ML-r²SCAN predicts that I1 O6 Pb1 Rh1 (P312, No. 149) (T = 300 K) has a κL (isotopically pure) of 4.6 W/mK.
ML-r²SCAN predicts that C3 Mg1 O9 Ra2 (Cc, No. 9) (temperature: 300) has an isotopically pure average lattice thermal conductivity at 300 K (r2SCAN, BTE) of 1.19 W/mK.
ML-r²SCAN gives C₁₄H₁₅FeNO₂ (P2₁, No. 4) an isotopically pure average lattice thermal conductivity at 300 K (r2SCAN, BTE) of 1.45 W/mK.
ML-r²SCAN gives Ag4 Cu2 Ga3 In3 S12 (Pna2₁, No. 33) (temperature: 300) an isotopically pure average lattice thermal conductivity at 300 K (r2SCAN, BTE) of 0.90 W/mK.
ML-r2SCAN+U predicts that Li₂LaF₅ (lithium lanthanum fluoride) (C2/c, No. 15) (T = 300 K) has a κL (isotopically pure) of 1.69 W/mK.
ML-r2SCAN+rVV10 gives As1 Ir1 Se1 (P2₁3, No. 198) an isotopically pure average lattice thermal conductivity at 300 K (r2SCAN, BTE) of 29.4 W/mK.
ML-r2SCAN+rVV10 gives BaSr₄S₅ (barium strontium sulfide) (Immm, No. 71) (T = 300 K) a κL (isotopically pure) of 6.7 W/mK.
ML-r²SCAN predicts that zinc orthostannate (Zn₂SnO₄) (P2/c, No. 13) has an isotopically pure average lattice thermal conductivity at 300 K (r2SCAN, BTE) of 10.3 W/mK.
ML-r2SCAN+U predicts that NaBaMnO4 (Pnma) (at 300 K) has a κL (isotopically pure) of 0.99 W/mK.
ML-r2SCAN+rVV10 gives CsTlSc₂S₄ (cesium thallium scandium sulfide) (P6̄m2, No. 187) (temperature: 300) an isotopically pure average lattice thermal conductivity at 300 K (r2SCAN, BTE) of 2.13 W/mK.
ML-r2SCAN+rVV10 gives C₈H₁₂Br₄ (P2₁/c, No. 14) (temperature: 300) an isotopically pure average lattice thermal conductivity at 300 K (r2SCAN, BTE) of 1.26 W/mK.
ML-r2SCAN+U+rVV10 gives KCuRh₂O₄ (potassium copper rhodium oxide) (P3̄m1, No. 164) (T = 300 K) a κL (isotopically pure) of 42 W/mK.
ML-r²SCAN predicts that Ga1 Li4 O6 Sb1 (C2, No. 5) (temperature: 300) has an isotopically pure average lattice thermal conductivity at 300 K (r2SCAN, BTE) of 4.5 W/mK.
ML-r2SCAN+rVV10 predicts that HgZn₂Se₃ (mercury zinc selenide) (Cc, No. 9) has an isotopically pure average lattice thermal conductivity at 300 K (r2SCAN, BTE) of 1.45 W/mK.
ML-r2SCAN+rVV10 predicts that RbLi₂Ag₃As₂ (rubidium lithium silver arsenide) (R3̄m, No. 166) (T = 300 K) has a κL (isotopically pure) of 1.44 W/mK.
ML-r2SCAN+rVV10 predicts that Ag3 As12 Ge3 Na1 Si3 Sn4 (R3, No. 146) (temperature: 300) has an isotopically pure average lattice thermal conductivity at 300 K (r2SCAN, BTE) of 0.75 W/mK.
ML-r2SCAN+rVV10 predicts that BaAgAuGeS4 (C2) (at 300 K) has a κL (isotopically pure) of 1.00 W/mK.
ML-r²SCAN predicts that Cu6SiAg2Ge3Te9S3 (Pm) (at 300 K) has a κL (isotopically pure) of 1.08 W/mK.
ML-r²SCAN gives MgGa₂SnAs₄ (magnesium gallium tin arsenide) (I4̄2m, No. 121) an isotopically pure average lattice thermal conductivity at 300 K (r2SCAN, BTE) of 16.9 W/mK.
ML-r2SCAN+rVV10 gives InMo₃Tc₃Se₈ (indium molybdenum technetium selenide) (P1̄, No. 2) (T = 300 K) a κL (isotopically pure) of 1.63 W/mK.
ML-r2SCAN+rVV10 gives Sr₃PdAs₂ (strontium palladium arsenide) (Pnma, No. 62) (T = 300 K) a κL (isotopically pure) of 1.35 W/mK.
ML-r2SCAN+rVV10 gives As3 Cd3 Ge1 Hg3 Se12 Tl1 (R3, No. 146) (temperature: 300) an isotopically pure average lattice thermal conductivity at 300 K (r2SCAN, BTE) of 0.256 W/mK.
ML-r2SCAN+rVV10 predicts that P1 Pt1 Te1 (Pbcn, No. 60) has an isotopically pure average lattice thermal conductivity at 300 K (r2SCAN, BTE) of 14.7 W/mK.
ML-r²SCAN predicts that AsYCuS3 (Cmcm) has an isotopically pure average lattice thermal conductivity at 300 K (r2SCAN, BTE) of 1.64 W/mK.
ML-r²SCAN predicts that Al3 As2 O11 Rh1 (P1̄, No. 2) (T = 300 K) has a κL (isotopically pure) of 24.2 W/mK.
ML-r²SCAN gives Y₃AgIn₂Se₈ (yttrium silver indium selenide) (I4̄2d, No. 122) (temperature: 300) an isotopically pure average lattice thermal conductivity at 300 K (r2SCAN, BTE) of 0.61 W/mK.
ML-r²SCAN predicts that RuSb (P213) (at 300 K) has a κL (isotopically pure) of 7.3 W/mK.
ML-r²SCAN gives Cu1 K4 Nb1 O12 S9 (I4mm, No. 107) (temperature: 300) an isotopically pure average lattice thermal conductivity at 300 K (r2SCAN, BTE) of 0.45 W/mK.
ML-r²SCAN predicts that N2 Se1 Zr2 (P6₃/mmc, No. 194) (T = 300 K) has a κL (isotopically pure) of 20.1 W/mK.
ML-r2SCAN+rVV10 gives KPt₂Te₃ (potassium platinum telluride) (R3̄m, No. 166) an isotopically pure average lattice thermal conductivity at 300 K (r2SCAN, BTE) of 2.36 W/mK.
ML-r2SCAN+U predicts that Mn3O2F4 (P21/c) (at 300 K) has a κL (isotopically pure) of 5.6 W/mK.
ML-r²SCAN predicts that Ba4 O6 Po1 (R3̄c, No. 167) has an isotopically pure average lattice thermal conductivity at 300 K (r2SCAN, BTE) of 1.43 W/mK.